- ZnO–In₀.₁₈₇₅Al₀.₆₈₇₅Ga₀.₁₂₅N heterointerface, coherently strained to (101̄0)-oriented ZnO: ML-HSE06 + spin-orbit coupling (remark: this method failed a lab check) hole barrier from the first layer into the second 0.28 eV
- LiBaCl₃ (Pm3̄m): ML-r2SCAN estimated band gap 5.17 eV
- AlAs–Al₀.₁₈₇₅Ga₀.₈₁₂₅As₀.₅₆₂₅P₀.₄₃₇₅ heterointerface, coherently strained to (001)-oriented InP: ML-HSE06 + spin-orbit coupling (remark: this method failed a lab check) hole barrier from the first layer into the second -0.38 eV
- BaLaYHfO₆ (P2₁), (001) face: ML-r2SCAN surface energy 1.13 J/m²